Estimates, from a fitted model

# ML-estimated work function [electronvolts]; ML-estimated bulk modulus [gigapascals]; ML-estimated mean atomic volume [Å^3]; ML-estimated highest optical mode frequency [cm^-1]; ML-estimated enthalpy of formation from the elements [eV/atom]
As1 Fe1 K1 is 2.2 35 23.4 287 -0.40
Co1 Sb2 Te4 is 4.9 32 28.3 190 -0.15
Ir6 Sr1 is 3.7 230 16.82 224 -0.08
Cl4 Cs2 Ge1 is 4.1 12 34.9 264 -1.7
Al12 Zr1 (Im-3) is 4.2 80 17.34 345 -0.18
Pb1 Se2 Sn1 is 4.6 48 27.7 67.0 -0.46
GeMo is 4.7 200 15.20 304 -0.20
Ba5H4CF2 is 2.1 30 22.5 1039 -1.3
Ge2 Mn1 is 4.5 90 15.04 258 -0.07
Tm2MgSi2 (P4/mbm) is 3.7 80 20.7 358 -0.73
Sm4Re2O11 is 4.2 160 13.04 766 -3.0
LuFe0.5Co0.5O3 is 4.8 190 10.77 674 -2.7
La0.29Sr0.71Au6 is 4.3 110 19.75 173 -0.32
Cu1 F1 Se1 Ti1 is 4.4 80 14.69 385 -1.7
N1 Rb1 S1 Zr1 is 3.0 77 20.3 593 -1.6
Cu3 S3 Tb1 is 4.6 78 17.65 326 -1.0